Machine-learning estimates, not calculations

{"compound": "crystalline InGaZnO4, with Ga and Zn ordered in rows", "system": "N on the O sublattice in the first coordination shell of K occupying one In site", "method": "estimated HSE06", "binding energy (positive if they attract) (K_In(-1) + N_O(+4) → K_In–N_O(+3)) [eV]": 3.4}
{"compound": "CaF2", "system": "I atom at an interstitial site in charge state +1, fluorite-type", "method": "ML-predicted HSE06", "migration energy [eV]": 1.2}
{"compound": "2H-MoS2", "space_group": "P63/mmc", "system": "first-neighbour pair formed by interstitial Fe and Ge at a site normally held by Mo", "method": "ML-predicted HSE06", "remark": "shallow levels aren't counted", "ε(0/-1) referenced to the valence band edge [eV]": 1.2}
{"compound": "3C-SiC", "system": "Mg occupying one Si site and substitutional Cl on the C site side by side", "method": "ML-predicted HSE06", "remark": "shallow levels aren't counted", "ε(+2/+1) above the valence band maximum [eV]": 0.02}
{"compound": "wurtzite GaN", "system": "Sr in place of one Ga atom next to a Ni interstitial", "method": "ML-predicted HSE06", "remark": "shallow levels aren't counted", "transition level below conduction band (0/-1) [eV]": 0.8}
{"compound": "zinc-blende InP", "space_group": "F-43m", "system": "complex of a Cu interstitial and a F interstitial", "method": "estimated HSE06", "binding energy (positive if they attract) (Cu_i(+1) + F_i(-1) → Cu_i–F_i(0)) [eV]": 0.54}
{"compound": "beta-Si3N4", "system": "Cr_i-Fe_i pair", "method": "surrogate HSE06", "energy released by the reaction Cr_i(+2) + Fe_i(+1) → Cr_i–Fe_i(+3) [eV]": -0.87}
{"compound": "wurtzite ZnO", "system": "complex formed by Mg at the Zn position and an interstitial vanadium atom", "method": "ML-predicted hybrid DFT (HSE06)", "pairing energy (> 0 is attractive) for neutral defects [eV]": 0}
{"compound": "cubic diamond (C)", "system": "Al on C's site next to interstitial K", "method": "ML-HSE06", "binding energy (positive if they attract) (Al_C(-1) + K_i(+1) → Al_C–K_i(0)) [eV]": 1.25}
{"compound": "zinc-blende GaAs", "system": "single K interstitial as a nearest neighbour of the F_As substitutional defect", "method": "surrogate HSE06", "binding energy (positive if they attract) (F_As(-2) + K_i(+1) → F_As–K_i(-1)) [eV]": 1.38}
{"compound": "HfZrO4", "space_group": "Pc", "system": "Be on Zr's site next to Mg on Hf's site, an ordered alloy", "method": "ML-predicted HSE06", "binding energy (Fermi level at mid-gap) [eV]": -0.36}
{"compound": "α-quartz SiO2", "system": "Pt interstitial [+1]", "method": "ML-estimated r2SCAN", "diffusion barrier [eV]": 0.54}
{"compound": "bixbyite In2O3", "system": "Cu interstitial beside substitutional Ga on the In sublattice", "method": "estimated HSE06", "binding energy of the neutral pair [eV]": 0.39}
{"compound": "α-Al2O3", "system": "complex of the F-on-O substitution and Ca substituting for Al at nearest-neighbour separation", "method": "ML-estimated HSE06", "remark": "shallow levels aren't counted", "transition level above valence band (+2/+1) [eV]": 0.27}
{"compound": "bulk hexagonal BN", "system": "single F atom replacing N immediately neighbouring the C interstitial", "method": "surrogate HSE06", "remark": "shallow levels aren't counted", "ε(-1/-2) − E_V [eV]": 5.51}
{"compound": "CuAu-type In₀.₅Ga₀.₅As", "system": "pair made of a N-on-As substitution and an interstitial vanadium atom, ordered alloy phase", "method": "surrogate DFT-HSE06", "binding energy (positive if they attract) (between neutral defects) [eV]": 0.5}